Estimates for ideal, clean interfaces

cubic cobalt monosilicide (110)/cubic iridium(110) stack | ML-predicted r2SCAN+rVV10 | work of separation per unit area 4.51 J/m^2
TiAl-terminated Ti3AlN(111) (antiperovskite type) with a molybdenum(110) overlayer | ML-predicted r2SCAN+rVV10 (remark: this method has passed no lab check, and failed one on pairs that react) | interface separation energy 5.15 J/m^2
cubic HoHg(100)/cubic magnesium sulfide (100) stack | ML-predicted r2SCAN+rVV10 (remark: this method failed a lab check: work of separation) | work of separation per unit area 1.58 J/m^2
rhombohedral SmSI(0001)/tetragonal barium tungstate (001) stack | ML-predicted r2SCAN+rVV10 | work of separation per unit area 0.25 J/m^2
cubic nickel(111)/monoclinic CuAl(11-2) stack | ML-predicted r2SCAN+rVV10 | work of separation per unit area 3.71 J/m^2
Pm-3m ScAl3(111) on P-3m1 HfSe2(0001) | ML-predicted r2SCAN+rVV10 (remark: this method failed a lab check: work of separation) | work of separation per unit area 0.6 J/m^2
hexagonal Ti2InN(0001)/cubic cadmium telluride (110) stack | ML-predicted r2SCAN+rVV10 (remark: this method failed a lab check: work of separation) | work of separation per unit area 2.2 J/m^2
hexagonal technetium(0001)/tetragonal yttrium orthovanadate (100) stack | ML-predicted r2SCAN+rVV10 (remark: this method failed a lab check: work of separation) | work of separation per unit area 1.24 J/m^2
cubic LiTl(100)/tetragonal Hf3Ge(100) stack | ML-predicted r2SCAN+rVV10 | work of separation per unit area 2.16 J/m^2
cubic potassium selenide (110)/hexagonal sodium peroxide (10-10) stack | ML-predicted r2SCAN+rVV10 | work of separation per unit area 0.76 J/m^2
cubic palladium(111)/hexagonal zirconium(10-10) stack | ML-predicted r2SCAN+rVV10 | work of separation per unit area 5.05 J/m^2
orthorhombic cadmium diphosphide (100)/cubic Cu3VS4(110) stack | ML-predicted r2SCAN+rVV10 | work of separation per unit area 0.88 J/m^2
Fm-3m CdO(100) on Pm-3m Ca3BiN(100) | ML-predicted r2SCAN+rVV10 | work of separation per unit area 1.38 J/m^2
I41md NbAs(101) on Pm-3m NdB6(111) | ML-predicted r2SCAN+rVV10 | work of separation per unit area 1.72 J/m^2
monoclinic Ni3Sn4(100)/cubic triiron silicide (100) stack | ML-predicted r2SCAN+rVV10 | work of separation per unit area 3.87 J/m^2
hafnium germanate (112) (scheelite type) with a gold(001) overlayer | ML-predicted r2SCAN+rVV10 (remark: this method failed a lab check: a work of adhesion's change between two substrates) | interface separation energy 1.04 J/m^2
TiAl-terminated Ti3AlN(111) (antiperovskite type) with a scandium(0001) overlayer | ML-predicted r2SCAN+rVV10 (remark: this method has passed no lab check, and failed one on pairs that react) | interface separation energy 3.38 J/m^2
tetragonal copper gallium sulfide (101)/orthorhombic Bi2Al4O9(010) stack | ML-predicted r2SCAN+rVV10 | work of separation per unit area 0.36 J/m^2
orthorhombic dinickel silicide (100)/cubic Ti3InN(111) stack | ML-predicted r2SCAN+rVV10 | work of separation per unit area 4 J/m^2
Fm-3m TiC(100) on P63/mmc Mg(10-10) | ML-predicted r2SCAN+rVV10 | work of separation per unit area 1.87 J/m^2
orthorhombic platinum silicide (100)/rhombohedral boron subphosphide (0001) stack | ML-predicted r2SCAN+rVV10 (remark: this method failed a lab check: work of separation) | work of separation per unit area 3.11 J/m^2
tetragonal copper gallium diselenide (110)/tetragonal calcium hydride bromide (001) stack | ML-predicted r2SCAN+rVV10 | work of separation per unit area 0.22 J/m^2
P63/mmc RhTe(10-10) on Fd-3m MgAl2O4(110) | ML-predicted r2SCAN+rVV10 (remark: this method failed a lab check: work of separation) | work of separation per unit area 0.67 J/m^2
cubic ScPd3(110)/cubic cobalt aluminate (110) stack | ML-predicted r2SCAN+rVV10 (remark: this method failed a lab check: work of separation) | work of separation per unit area 2.41 J/m^2
Fm-3m PbSe(100) on F-43m TbNiSb(110) | ML-predicted r2SCAN+rVV10 | work of separation per unit area 1.17 J/m^2
cubic palladium(100)/cubic NdPt2(100) stack | ML-predicted r2SCAN+rVV10 | work of separation per unit area 3.76 J/m^2
tetragonal iron platinum (001)/orthorhombic Cr3C(011) stack | ML-predicted r2SCAN+rVV10 | work of separation per unit area 5.21 J/m^2
cubic ruthenium aluminide (111)/cubic lithium(111) stack | ML-predicted r2SCAN+rVV10 | work of separation per unit area 3.01 J/m^2
hexagonal ruthenium(10-11)/tetragonal manganese aluminum (201) stack | ML-predicted r2SCAN+rVV10 | work of separation per unit area 4.43 J/m^2
Imma BaAg2(011) on Pnma Li3PO4(100) | ML-predicted r2SCAN+rVV10 (remark: this method failed a lab check: work of separation) | work of separation per unit area 0.57 J/m^2
orthorhombic Ru5Si3(100)/orthorhombic palladium monosilicide (101) stack | ML-predicted r2SCAN+rVV10 | work of separation per unit area 3.73 J/m^2
P6/mmm TaB2(0001) on R3c LiTaO3(11-20) | ML-predicted r2SCAN+rVV10 (remark: this method failed a lab check: work of separation) | work of separation per unit area 2.46 J/m^2